* CuMnS3 (No. 189), (11-20)-oriented surface: ML-r2SCAN+U+rVV10 surface formation energy 0.59 J m⁻²
* In0.625Ga0.375As0.6875P0.3125/Al0.625Ga0.375As0.1875Sb0.8125 heterojunction (substrate: InAs(001)): ML-HSE06 with spin–orbit coupling (remark: this method failed a lab check) conduction band discontinuity ΔEc (positive if higher in the second layer) 1.14 eV
* Cmce P(010) on P21/c SrNb2O6(010): ML-r2SCAN+rVV10 (remark: this method failed a lab check) work of separation W_sep 0.36 J m⁻²
* LuSnSbO6 (No. 149): ML-r2SCAN rigidity modulus 82 GPa
* F-43m AlP(110) on R-3m B6O(01-12): ML-r2SCAN+rVV10 (remark: this method failed a lab check) work of separation W_sep 2.44 J m⁻²
* Cu3Au(111) on MgAl2O4(001) (spinel structure): ML-r2SCAN+rVV10 with HSE06 band edges Schottky barrier Φn 3.50 eV
* BaLa2ZnTe5 (P-1): ML-r2SCAN, quasi-harmonic to first order average linear CTE at 300 K (r2SCAN) 16.4 ppm/°C
* V2C(111)–CuZn(110) interface: ML-r2SCAN+rVV10 (remark: this method failed a lab check) work of separation W_sep 2.99 J m⁻²
* Ir19Mg17Si25 (No. 8): ML-r2SCAN rigidity modulus 66 GPa
* Na2CaPt2 (No. 139): ML-r2SCAN E_form -0.39 eV per atom
* HfRhPt6 (No. 123): ML-r2SCAN Drude plasma frequency 4.30 eV
* glassy SrO-Al2O3-Ta2O5-SiO2 (molar ratio 50:20.9:14.2:14.9): ML-r2SCAN (remark: a learned potential made the glass) predicted electronic band gap taking tail states into account 4.17 eV